Surrogate-model predictions for real and hypothetical materials.

According to ML-r2SCAN, a CuSi/a-HfO2 gate stack, with 2 O/nm² at the interface (remark: a learned potential made the glass) has a unrelaxed work of separation of 2.49 J/m².
At the ML-r²SCAN+rVV10 with HSE06 band edges level, cubic PbTiO3(100) on CuGaSe2(101) shows a valence offset (film less substrate) of -1.31 eV.
According to ML-r2SCAN, ScY5P6 in C2/m has a shear modulus of 64 GPa.
At the ML-r²SCAN+rVV10 level, Al(111)/PrMg(110) (remark: this method failed a lab check) shows a work of separation of 2.01 J/m².
At the ML-r²SCAN+U level, SrAlNbO5 in C2/c (remark: without LO-TO splitting) shows a highest zone-center phonon frequency of 914 cm-1.
According to ML-r²SCAN+rVV10, MgGa2O4(001) covered by Sb(0001) (remark: this method failed a lab check) has a work of separation of 0.36 J/m².
At the ML-r2SCAN level, CaTi6O13 in P-1 shows a mean linear thermal expansion at 300 K of 8.2 ppm/K.
At the ML-r2SCAN level, HfGa4Si3O14 in Fdd2 shows a static dielectric constant of 10.8.